Within ML-DFT-r2SCAN, hexagonal MoCrCo12 intermetallic in P-6 is found to have a plasma energy of 3.37 eV. Within ML-DFT-r2SCAN, MnAlNiMo16W in F-43m is found to have a plasma energy of 3.51 eV. Within ML-DFT-r2SCAN, VCu5AsP4 in P-3m1 is found to have a plasma energy of 4.08 eV. Sc4Ru5Al in P4/mmm was studied in ML-DFT-r2SCAN, where its plasma energy equals 6.14 eV. NdMg2Ag in Fm-3m was studied in ML-DFT-r2SCAN, where its plasma energy equals 3.36 eV. cubic iron manganese telluride FeMn2Te4 in Fd-3m was studied in ML-r2SCAN+rVV10, where its plasma energy equals 2.15 eV. Within ML-DFT-r2SCAN, tetragonal lanthanum gold beryllium germanide La2Au4BeGe3 in P-4m2 is found to have a plasma energy of 4.20 eV. tetragonal platinum gallium germanide Pt4GaGe in I4/m was studied in ML-DFT-r2SCAN, where its plasma energy equals 5.12 eV.